This document contains no calculations or measurements, only machine-learned estimates of what each named method would give. Some random noise has been added.

The association energy (isolated defects minus complex) for neutral pair from neutral constituents for a Fe–Cl defect pair (Fe_Zn–Cl_i) in zinc telluride, according to ML-predicted HSE06, is 2.8 eV.
For the pair binding energy for neutral defects (positive means attraction) of B on Ga's site next to interstitial Co in zinc-blende GaSb (F-43m), ML-predicted HSE06 yields about 1.10 eV.
In this work, the relaxed separation energy per unit area for an interface holding 0.83 ML of H between Cd(0001) and TiO2-terminated BaTiO3(001) (remark: this method failed a lab check: a work of adhesion's change between two substrates) at the ML-predicted r²SCAN+rVV10 level is about 0.5 J m-2.
Within the ML-predicted HSE06 approximation, the total cluster binding energy for a complex of one vacancy and one Bi and one P on adjoining lattice sites in diamond-cubic Ge (Fd-3m, #227) (remark: all defects neutral) takes the value 3.5 eV.
For reference, the ML-predicted HSE06 E_b for neutral pair from neutral constituents (energy cost of separating the pair) for interstitial Cu next to interstitial Zn in HfZrO4 (Pc, an ordered alloy) is about 0.4 eV.
Note on Pt(111) on MgO(110) with Mn impurities at 4.6e14 cm⁻² where the two meet (remark: not checked against measurements): interfacial work of separation (both surfaces relaxed, impurity retained by the one that binds it more strongly) with ML-predicted r2SCAN is 2.4 J m-2.
